These calculated values have been blurred a little, so none is exact

We ran approximate hybrid DFT (HSE06) on La on Hf's site next to La on Hf's site in HfO2 in Pca21 (remark: the host may rearrange around La_Hf–La_Hf(+2); the host may rearrange around La_Hf–La_Hf(+1)) and found that its charge-state transition level (+/2+) under the CBM is 5.14 eV.